Machine-learning estimates, not calculations

{"compound": "YCu₅(10-10) on BaBr₂(100)", "method": "ML-predicted r²SCAN+rVV10", "remark": "this method failed a lab check: work of separation", "work of separation (WoS) [J/m²]": 0.58}
{"compound": "PtTe(0001) on cubic CdS(111)A", "method": "ML-predicted r²SCAN+rVV10", "remark": "this method failed a lab check: work of separation", "work of separation (WoS) [J/m²]": 0.44}
{"compound": "Ni₅Ge₃(110) on Fe₂B(101)", "method": "ML-predicted r²SCAN+rVV10", "work of separation (WoS) [J/m²]": 3.72}
{"compound": "TiN(100) on RbF(100)", "method": "ML-predicted r²SCAN+rVV10", "remark": "this method failed a lab check: work of separation", "work of separation (WoS) [J/m²]": 0.45}
{"compound": "Fe(100) on trigonal La₂O₃(0001)", "method": "ML-predicted r²SCAN+rVV10", "remark": "this method failed a lab check: work of separation", "work of separation (WoS) [J/m²]": 1.21}
{"compound": "fcc Co(100) on NbRu(110)", "method": "ML-predicted r²SCAN+rVV10", "work of separation (WoS) [J/m²]": 4.82}
{"compound": "AlB2-type YSi₂(11-20) on Co₂MnGe(110)", "method": "ML-predicted r²SCAN+rVV10", "work of separation (WoS) [J/m²]": 2.92}
{"compound": "I4/mcm Zr2Ni(101) on P63/mmc WS2(0001)", "method": "ML-predicted r²SCAN+rVV10", "remark": "this method failed a lab check: work of separation", "work of separation (WoS) [J/m²]": 1.38}